{"compound": "La2Ru2Si2B", "space_group": "C2/m, #12", "method": "ML-r2SCAN", "C11 [GPa]": 186}
{"compound": "IrGaS", "space_group": "P213", "method": "ML-r2SCAN", "C11 [GPa]": 265}